Properties predicted by machine learning for materials that may not exist.

GeO8Sn3 (10-10) surface (P3221), from the bulk band edges; ML-HSE; ionization potential 9.6 eV
Ca2MoO4 (P4/nmm), (101) surface, from the bulk band edges; ML-HSE; ionization potential 3.6 eV
MoNd2O14W4 (Fddd); ML-r²SCAN; electron effective mass 2.5 m_e
cubic scandium monosulfide (100) grown on cubic boron phosphide (110); ML-r2SCAN+rVV10 (remark: this method failed a lab check); work of separation 1.3 J/m²
In0.75Ga0.25As0.875P0.125/zinc sulfide heterojunction on In0.75Al0.25As(110); ML-HSE06 with spin–orbit coupling (remark: this method failed a lab check); electron barrier from the first layer into the second 0.4 eV
BaIr4La (Cm); ML-r²SCAN; resistivity at 300 K 91 μΩ cm
zinc iodate (P21), at 300 K; ML-r²SCAN; isotopically pure lattice thermal conductivity 1.7 W/(m K)
melt-quenched amorphous cobalt-silicon-tellurium (62 at.% Co, 22 at.% Si and 16 at.% Te); ML-r²SCAN (remark: a learned potential made the glass); density 7.4 g/cm³